Rough figures, taken from calculations and perturbed at random

| Formula | Symmetry | Case | Method | Remark | Result |
|---|---|---|---|---|---|
| fluorite-type CaF$_2$ | Fm$\bar{3}$m, #225 | O$_{\mathrm{i}}$ diffusion, 2- charge state | approximate r2SCAN | In r2SCAN a form with the displaced host atom further from the guest, or the host further rearranged, lies up to 0.1 eV below the lowest compact form | 3D migration energy barrier E$_m$ 1.37 eV |
| monoclinic ZrO$_2$ | P2$_1$/c, #14 | Mn$_{\mathrm{i}}$ diffusion, 2+ charge state, unpaired electrons: 3 | approximate r2SCAN | If the spin changes on the way, to 5 unpaired electrons, the barrier in r2SCAN could be as low as 2.84 eV; If the spin changes on the way, to 5 unpaired electrons, the barrier in HSE06 could be as low as 2.46 eV | E$_m$ along [1 0 1] 3.27 eV |